Estimated by a model fitted to DFT

{"compound": "alpha-quartz SiO2", "system": "one Be atom in place of a host Si atom immediately neighbouring substitutional F on the O site", "method": "ML-HSE06", "remark": "shallow levels aren't counted", "thermodynamic charge transition level (0/-1) from the valence band [eV]": 1.52}
{"compound": "ZnSe", "space_group": "F-43m", "system": "-2 state of Ti_Zn with a neighbouring V_Zn, zinc-blende", "method": "ML-estimated HSE06", "migration barrier [eV]": 1.53}
{"compound": "monoclinic HfO2", "system": "In on Hf's site next to Y on Hf's site", "method": "ML-estimated HSE06", "reaction energy gain for In_Hf(0) + Y_Hf(0) → In_Hf–Y_Hf(0) [eV]": 1.06}
{"compound": "2H-MoS2", "space_group": "P63/mmc", "system": "Mo substituting for S and substitutional Ta on the Mo site side by side", "method": "ML-predicted HSE06", "binding energy (positive if they attract) (Mo_S(+1) + Ta_Mo(-1) → Mo_S–Ta_Mo(0)) [eV]": 0.51}
{"compound": "hafnon, HfSiO4", "system": "complex of a vacancy on the O site and an extra, interstitial Co atom", "method": "estimated HSE06", "remark": "shallow levels aren't counted", "+4/+3 thermodynamic level below the CBM [eV]": 5.22}
{"compound": "TaC", "space_group": "Fm-3m", "system": "Br on C moving with a neighbouring V_C, rock-salt", "method": "ML-estimated r2SCAN", "energy barrier for diffusion (excluding formation) [eV]": 3.66}
{"compound": "wurtzite AlN", "space_group": "P63mc", "system": "Nb on Al's site next to Si on Al's site", "method": "ML-HSE06", "binding energy with the Fermi level at the valence band's top [eV]": -1.01}
{"compound": "monoclinic ZrO2", "space_group": "P21/c", "system": "In at a site normally held by Zr paired with the Mg-on-Zr substitution at nearest-neighbour distance", "method": "ML-estimated HSE06", "charge-neutral pair binding energy [eV]": 0.89}
{"compound": "cuprite (Cu2O)", "system": "substitutional Mg on the Cu site and the F interstitial side by side", "method": "ML-predicted HSE06", "charge-neutral pair binding energy [eV]": 2.43}
{"compound": "sapphire (Al2O3)", "system": "silver at an aluminum site paired with a beryllium interstitial", "method": "ML-predicted HSE06", "binding energy of the complex formed via Ag_Al(-2) + Be_i(+2) → Ag_Al–Be_i(0) [eV]": 2.49}
{"compound": "BN", "system": "Ru interstitial with charge +1, hexagonal", "method": "estimated HSE06", "energy barrier for diffusion (excluding formation) [eV]": 0.6}
{"compound": "tetragonal SrTiO3", "system": "Mg-on-Sr substitution as a nearest neighbour of C at a site normally held by Sr", "method": "surrogate HSE06", "remark": "shallow levels aren't counted", "transition level above valence band (+4/+3) [eV]": 0.3}
{"compound": "rutile GeO2", "space_group": "P42/mnm", "system": "single Zr atom replacing Ge immediately neighbouring Y on the Ge sublattice", "method": "estimated HSE06", "energy released by the reaction Y_Ge(-1) + Zr_Ge(0) → Y_Ge–Zr_Ge(-1) [eV]": 0.07}
{"compound": "HfZrO4", "system": "interstitially diffusing Cu in charge state +2, ordered ferroelectric", "method": "surrogate r2SCAN", "energy barrier for diffusion (excluding formation) [eV]": 1.72}
{"compound": "zinc-blende InP", "system": "Cd_In-V_In pair carrying total charge -4", "method": "ML-r2SCAN", "hopping barrier for long-range diffusion [eV]": 1.84}
{"compound": "hexagonal La2O3", "space_group": "P-3m1", "system": "C_O-Se_O complex", "method": "ML-HSE06", "binding energy of the complex formed via C_O(+6) + Se_O(+2) → C_O–Se_O(+8) [eV]": -0.68}
{"compound": "zinc-blende GaAs", "space_group": "F-43m", "system": "B-on-Ga substitution immediately neighbouring the P-on-Ga substitution", "method": "ML-HSE06", "pair binding energy at total charge +2 [eV]": -0.04}
{"compound": "wurtzite GaN", "system": "interstitial Mn and the Be interstitial side by side", "method": "ML-predicted HSE06", "defect-pair binding energy for Be_i(+2) + Mn_i(0) + 2 e⁻ → Be_i–Mn_i(0) [eV]": 0.92}
{"compound": "SiC", "space_group": "P63mc", "system": "Cd_int, q = +2, 4H", "method": "ML-estimated HSE06", "migration barrier [eV]": 1.29}
{"compound": "InGaZnO4", "space_group": "P2/m", "system": "W substituting for Ga and substitutional Li on the Ga site side by side, an ordered alloy", "method": "estimated HSE06", "stabilization energy of the pair in Li_Ga(-2) + W_Ga(+3) → Li_Ga–W_Ga(+1) [eV]": 2.52}
{"compound": "bixbyite In2O3", "system": "Mo(i) carrying total charge +2", "method": "ML-predicted r2SCAN", "long-range migration barrier [eV]": 1.6}
{"compound": "TaN", "space_group": "P-6m2", "system": "vacancy-mediated W diffusion, WC-type, on N's site, paired with a vacancy of N", "method": "ML-estimated r2SCAN", "migration barrier [eV]": 5}
{"compound": "alpha-SnO", "space_group": "P4/nmm", "system": "C_Sn-Be_i complex", "method": "estimated HSE06", "pair binding energy (C_Sn(0) + Be_i(+2) → C_Sn–Be_i(+2)) [eV]": 1.31}
{"compound": "beta-Ga2O3", "space_group": "C2/m", "system": "Be on Ga's site next to P on O's site", "method": "ML-predicted HSE06", "fixed-charge binding energy (q = -1) [eV]": 0.3}